Neural-network predictions for materials that may not exist (not calculations)

| compound | space group | theory | remark | result |
|---|---|---|---|---|
| Ca23PtHf4O32 | Cmmm | ML-DFT-HSE06 | - | optical permittivity ε_opt 3.37 |
| amorphous Al86N6H8 at 2.191 g/cm³ | - | ML-DFT-r2SCAN | a learned potential made the glass | static k value 15.0 |
| Sc2Ru2Ga | Immm | ML-DFT-r2SCAN | - | unscreened plasma frequency 4.01 eV |
| 6H-Ba4Ta2O9 | P63/m | ML-r2SCANh | - | static dielectric constant 15.5 |